Estimates, from a fitted model

# ML-estimated band gap [electron volts]; ML-estimated thermal conductivity λ [W/(m K)]; ML-estimated energy of formation [eV atom⁻¹]; ML-estimated shear modulus μ [GPa]
Ca6SiS8 [Fm-3m] is 3.5 2.31 -2.1 32.2
TiSb0.1S1.9 is 0.36 2.27 -1.4 29.7
TlEuTe2O8 is 2.6 2.58 -1.7 39.5
Cd0.99Ag0.01Te [F-43m, cubic] is 1.5 4.20 -0.50 13.8
Cs19H19S19Hg7N4O4 [Cmcm, orthorhombic] is 2.3 0.497 -0.77 7.2
S3O4V [I-42m, tetragonal] is 1.8 3.56 -1.4 14.4
Mg0.25Cd0.75Br2 is 4.5 0.93 -1.3 10.2
KAuBr3 is 1.5 0.56 -0.9 6.2